Rough figures, taken from calculations and perturbed at random

4H-silicon carbide, Al-Sc pair (Al_Si–Sc_Si); approximate DFT-HSE06; binding energy for neutral pair from neutral constituents (positive means attraction): 0.05 eV